Surrogate-model predictions

Q: What does ML-r2SCAN+rVV10 give for a film of hexagonal WC(10-10) on cubic SrHg(100)?
A: The W_sep is 2.9 J m⁻².

Q: What does ML-r2SCAN+rVV10 give for Pm-3m NbIr3(100) on Pnma Ba3GeO(010) (remark: this method failed a lab check: work of separation)?
A: The W_sep is 1.71 J m⁻².